Machine-learning estimates, not calculations

I41md TaP(101) on I4/mcm Nb5Ge3(101)
functional: ML-estimated r²SCAN+rVV10
work of separation: 3.82 J m⁻²